{"compound": "SrSc2Te4", "space_group": "Pnma, orthorhombic", "system": "Te_Sr, under the most favorable growth conditions for the defect", "method": "ML-r2SCAN with HSE06 band edges", "remark": "further charges may be stable", "formation energy ΔEf with the Fermi level at the center of the bandgap [eV]": 1.14}
{"compound": "Ca3Pt2O7", "space_group": "I4/mmm, tetragonal", "system": "V_Pt, under the most favorable growth conditions for the defect", "method": "ML-r2SCAN with HSE06 band edges", "remark": "further charges may be stable", "formation energy ΔEf with the Fermi level at the center of the bandgap [eV]": 2.99}
{"compound": "SrLu2O4", "space_group": "Pnma, orthorhombic", "system": "Ca_Lu, under the most favorable growth conditions for the defect", "method": "ML-r2SCAN with HSE06 band edges", "remark": "further charges may be stable", "formation energy ΔEf with the Fermi level at the center of the bandgap [eV]": -0.55}
{"compound": "Sr4SnAs4", "space_group": "P-43n, cubic", "system": "V_As, under the most favorable growth conditions for the defect", "method": "ML-r2SCAN+rVV10 with HSE06 band edges", "remark": "further charges may be stable", "formation energy ΔEf with the Fermi level at the center of the bandgap [eV]": 1.30}